Provenance: each value below was estimated by a machine-learned model emulating the named method, and none was calculated or measured. Some random noise has been added.

With the ML-predicted HSE06 functional, the full dissociation energy (cost of separating the cluster into a vacancy and individual dopants, all neutral) for a vacancy decorated with two As and two Al on adjacent substitutional sites in diamond-cubic Ge (Fd3̄m) works out to about 4.1 eV.
Note on an extra H atom between lattice sites at the interface of Si (111) with an overlayer of ZrIr₃ (remark: an idealized interface): solute segregation energy (energy with the dopant at its preferred interface site less that with it in the semiconductor) with ML-predicted r2SCAN is -0.8 eV.
The short answer is that the ML-predicted HSE06 binding energy for neutral defects (energy released on pairing) for the Mo-Hf pair (Mo<sub>i</sub>–Hf<sub>i</sub>) in ZnO is about 0.9 eV.
Density functional theory with ML-predicted HSE06 puts the pairing energy (neutral defects, isolated defects minus complex) for interstitial Cl next to interstitial H in zinc-blende GaAs (F-43m) at 1.7 eV.
[ML-predicted r2SCAN] The dopant segregation energy (positive if the dopant prefers the semiconductor interior to every interface site) for La (fcc) on Si (110) with an interstitial Hf atom at the interface (remark: an idealized interface) is about -2.4 eV.
Turning to an interstitial Zr atom at the interface that Ge (111) forms with W (remark: an idealized interface), the ML-predicted r2SCAN bulk-to-interface transfer energy (dopant energy at the best interface site minus that in the semiconductor) amounts to -2.9 eV.
Based on ML-predicted HSE06, the pairing energy for neutral pair from neutral constituents (energy released on pairing) for C_i–Na_i in ceria (CeO2) (Fm-3m) is estimated at 2.24 eV.
The ML-predicted HSE06 number for the binding energy of the added interstitial of the defect in diamond-cubic Ge (Fd-3m) made by adding the Cr interstitial to a vacancy decorated with four Al on adjacent substitutional sites (remark: all defects neutral) is 2.4 eV.
The ML-predicted HSE06 number for the full dissociation energy (cost of separating the cluster into a vacancy and individual dopants, all neutral) of the dopant-decorated vacancy C3V in Ge is about 0.33 eV.
ML-predicted HSE06 | F on S's site next to Hf on Mo's site in 2H-MoS2 (P63/mmc) | complex binding energy for neutral pair from neutral constituents (positive means attraction) | about 1.5 eV
The association energy for neutral defects (positive if bound) obtained with ML-predicted HSE06 for interstitial Cr next to interstitial Nb in diamond cubic Si (Fd-3m) is about 0.9 eV.
